Estimated by a model fitted to DFT

ML-predicted r2SCAN+rVV10 predicts that the WSi2 (001)/Nb3Te4 (10-10) interface has an interface separation energy of 1.74 J/m².

ML-predicted r2SCAN+rVV10 predicts that the LaOF (101)/RbLuSe2 (0001) interface has an interface separation energy of 0.25 J/m².

ML-predicted r2SCAN+rVV10 predicts that the WSi2 (110)/Ru (0001) interface has an interface separation energy of 5.46 J/m².

ML-predicted r2SCAN+rVV10 predicts that the ZrRu (110)/Mg (10-10) interface has an interface separation energy of 2.56 J/m².

ML-predicted r2SCAN+rVV10 gives Pm-3m Cu3Au(111) on Fm-3m Ir(111) an interface separation energy of 4.27 J/m².

ML-predicted r2SCAN+rVV10 gives the Li3Sb (110)/cubic ZrO2 (110) interface an interface separation energy of 1.58 J/m².

ML-predicted r2SCAN+rVV10 gives the ScPt3 (111)/NbSb2 (10-1) interface an interface separation energy of 2.2 J/m².

ML-predicted r2SCAN+rVV10 predicts that the Zr5Ge3 (10-10)/ScRh3 (110) interface has an interface separation energy of 4.85 J/m².

ML-predicted r2SCAN+rVV10 predicts that Os (0001) on top of PbWO4 (001) (remark: this method failed a lab check: a work of adhesion's change between two substrates) has a work of interfacial separation per unit area of 1.11 J/m².

ML-predicted r2SCAN+rVV10 gives the PtGe2 (010)/ScAl3N4 (010) [wurtzite (11-20)] interface (remark: this method failed a lab check: work of separation) an interface separation energy of 1.7 J/m².

ML-predicted r2SCAN+rVV10 predicts that the NiSi2 (110)/Ta6S (10-1) interface has an interface separation energy of 3.13 J/m².

ML-predicted r2SCAN+rVV10 predicts that the Ca2PI (10-14)/ThS2 (100) interface has an interface separation energy of 0.55 J/m².

ML-predicted r2SCAN+rVV10 predicts that Pnma Co2Si(100) on P63/mmc Tm(10-10) has an interface separation energy of 4.23 J/m².

ML-predicted r2SCAN+rVV10 gives the Pt3Te4 (0001)/RbDyO2 (10-11) interface (remark: this method failed a lab check: work of separation) an interface separation energy of 0.35 J/m².

ML-predicted r2SCAN+rVV10 gives the Cu3Al (100)/ZnSnF6 (01-12) interface (remark: this method failed a lab check: work of separation) an interface separation energy of 0.5 J/m².

ML-predicted r2SCAN+rVV10 gives the Sn (101)/MoSi2 (101) interface an interface separation energy of 1.83 J/m².

ML-predicted r2SCAN+rVV10 predicts that the CoSi (100)/PtCoO2 (11-20) interface has an interface separation energy of 2.73 J/m².

ML-predicted r2SCAN+rVV10 gives the ZrSi2 (010)/Co2Si (100) interface an interface separation energy of 5.74 J/m².

ML-predicted r2SCAN+rVV10 predicts that Li (110) on top of CeO2 (110) (remark: this method failed a lab check: a work of adhesion's change between two substrates) has a work of interfacial separation per unit area of 2.32 J/m².

ML-predicted r2SCAN+rVV10 predicts that F-43m AlAs(110) on Ia-3 La2O3(110) has an interface separation energy of 1.88 J/m².

ML-predicted r2SCAN+rVV10 predicts that the VN (100)/CoGa3 (001) interface has an interface separation energy of 1.73 J/m².

ML-predicted r2SCAN+rVV10 predicts that the TaN (11-20) (P-6m2)/RhTe (10-11) interface has an interface separation energy of 2.76 J/m².

ML-predicted r2SCAN+rVV10 gives Pm-3m Ti3AlC(100) on Pm-3m TbZn(110) an interface separation energy of 2.8 J/m².

ML-predicted r2SCAN+rVV10 predicts that Fm-3m LaS(100) on I4/mcm Zr2Si(001) has an interface separation energy of 1.77 J/m².